Ca2Cu3O5 (calcium copper oxide) (space group Cmmm) | ML-r²SCAN shifted to the HSE06 gap | refractive index at 589 nm: 2.63
intermetallic LaRuScSn2 (space group P-42m) | ML-r2SCAN | Im ε_inter at ħω = 1.25 eV: 21.0
intermetallic Ca2Au4SnGa3 (space group P-4m2) | ML-r2SCAN | width of the hyperbolic frequency range: 0.000 eV
SrCaMnSnO5 (space group C2) | ML-r²SCAN+U and HSE06 | peak electromechanical coupling k² of the shear thickness mode: 2.9 %
Ni2LuTaO6 (nickel lutetium tantalum oxide) (space group R3), calculated at 300 K | ML-r²SCAN+U | cutoff frequency for 90% of the phonon heat transport: 116 cm⁻¹
C3Zn3Si (space group C2/m) | ML-r2SCAN | Im ε_inter at ħω = 2 eV: 6.64
YAlGeSe4 (space group P21) | ML-r²SCAN+rVV10 | bulk/shear modulus ratio: 1.66
intermetallic TiPtZn2 (space group F-43m) | ML-r2SCAN | average volume per atom: 14.5 Å³ per atom
KSmSe2 (potassium samarium selenide) (space group R-3m) | ML-r²SCAN+rVV10 | minimum lattice thermal conductivity κ_min: 0.497 W/m-K
KSnRhF6 (potassium tin rhodium fluoride) (space group P3) | ML-r²SCAN shifted to the HSE06 gap | index of refraction along c at a wavelength of 589 nm: 1.70
MnCu2F6 (manganese copper fluoride) (space group P42/mnm) | ML-r²SCAN+U | maximum spin moment within an atomic sphere: 4.19 μB
Ca2Y3Si (calcium yttrium silicide) (space group R-3m) | ML-r2SCAN | longitudinal sound velocity: 4.63 km/s